Compound & Space group & Theory & Hyperbolic spectral bandwidth Δ(ħω) [eV] \\
\hline
La₃Mn₄Se₅S₅ & P3 & ML-r²SCAN & 0.039 \\